formula; space group; case; functional; defect formation energy [eV]
Ca5Au10Cd2; Cmce; neutral Au vacancy, Au-rich; ML-r²SCAN; 0.69